Compound; Space group; Method; Remark; Result
Hf₁₁MoO₂₄; Cmmm; ML-r²SCAN+U; -; bulk modulus B0 227 GPa
amorphous Sn/Zn-doped In₂O₃ (13 cation % Sn and 5 cation % Zn); -; ML-r²SCAN+rVV10; a learned potential made the glass; mass density ρm 6.82 g cm⁻³